| compound | symmetry | case | theory | remark | result |
|---|---|---|---|---|---|
| tetragonal K$_{5}$B$_{4}$Si$_{4}$O$_{16}$F | I$\bar{4}$ | - | ML-r²SCAN | - | K$_{0}$ 74 GPa |
| non-crystalline bismuth gallium lead oxide (Bi$_{0.35}$Ga$_{0.35}$Pb$_{0.3}$O$_{1.35}$) | - | - | ML-r2SCAN+rVV10 | a learned potential made the glass | elastic modulus 41.4 GPa |
| monoclinic ReFeMg$_{2}$O$_{6}$ | P2$_{1}$/c | - | ML-r2SCAN+U | - | CBM effective mass 2.44 m₀ |
| a-Fe-Co-Ca (24 at.% Co and 20 at.% Ca, balance Fe) | - | - | ML-r²SCAN | a learned potential made the glass | gravimetric density 5.67 g cm⁻³ |
| Tl(0001) on YAlO3(100) (orthorhombic perovskite structure) | - | - | ML-r2SCAN+rVV10 | this method failed a lab check | work of separation (WoS) 0.61 J m-2 |
| orthorhombic SnCa$_{2}$S$_{4}$ | Pbam | - | ML-r2SCANh | - | electronic dielectric constant 5.63 |
| monolayer GeS/Pt(110) interface | - | - | ML-r2SCAN+rVV10 with HSE06 band edges | this method failed a lab check | Schottky barrier height for electrons 1.02 eV |
| non-crystalline Ga-Se-Te-Si (36 at.% Se, 12 at.% Te and 8 at.% Si, balance Ga) | - | - | an ML model of a learned potential | - | specific mass 4.56 g cm⁻³ |
| Li(110) deposited on ZrO$_{2}$(101) (tetragonal zirconia type) | - | - | ML-r2SCAN+rVV10 with HSE06 band edges | - | Schottky barrier height for electrons 0.73 eV |
| Fe/β-Ga$_{2}$O$_{3}$(100) contact | - | - | ML-r²SCAN | - | interface energy E$_{int}$ 3.57 J m-2 |
| triclinic Hf$_{3}$WSc$_{17}$O$_{36}$ | P1 | - | ML-HSE06 | - | estimated band gap E$_{g}$ 1.77 eV |
| Pm-3m NiAl(110) on P-4m2 InGaAs2(112) [zincblende (110)], fit 3 | - | - | ML-r2SCAN+rVV10 with HSE06 band edges | this method failed a lab check | Schottky barrier height for electrons -0.12 eV |
| cubic Ta (tantalum metal) | Im$\bar{3}$m | isolated Ir solute atom | ML-r²SCAN | - | solution enthalpy referenced to the pure solute element -1.91 eV |
| monoclinic CrCoBaF$_{7}$ | P2/c | - | ML-r2SCAN+U and HSE06 | - | static dielectric constant κ 8.3 |
| tetragonal Zr$_{2}$Hf$_{2}$GeO$_{10}$ | I$\bar{4}$2m | - | ML-r²SCAN | - | shear modulus μ 54 GPa |
| rhombohedral IrTlO$_{3}$ | R$\bar{3}$ | - | ML-GGA-PBEsol | - | bulk resistivity at room temperature 80 μΩ·cm |